Gd3Cd2NiSeO10 (P212121); ML-r²SCAN+U; elastic constant C33: 210 GPa
Dy8ZnHgTe2Se2 (Cmcm); ML-r²SCAN+rVV10; interband ε_2 at 1.25 eV: 19
Sc5Al2Ni2Ag (P4/mbm); ML-r2SCAN; real relative permittivity (n² − k²) at 633 nm: -2
Pd2CoSi2 (C2/m); ML-r2SCAN; total DOS at the Fermi energy: 0.30 per eV per atom
CoCuP (P4/nmm); ML-r2SCAN; magnetic transition temperature from mean-field theory (MFT): 73 K
LuBi3O6 (R-3); ML-r2SCAN; elastic constant C12: 41 GPa
Ba2FePaO6 (I4/m); ML-r²SCAN+U; Θ_CW: -41 K
MgCa2ZnTe4 (I-4); ML-r²SCAN+rVV10 and r²SCAN; elastic constant C13: 31 GPa
Ca3BaSi2O8 (P1); ML-r²SCAN with spin–orbit coupling; energy separation of the spin-split conduction bands: 0 meV
Rh2AuGa (P4/mmm); ML-r2SCAN; elastic constant C11: 278 GPa
TiPdIrPt (Pmmm); ML-r2SCAN; interband ε_2 at 1.25 eV: 33
Ca7PdAu4 (P321); ML-r2SCAN; bandgap calculated with spin–orbit coupling (SOC): 0.0 eV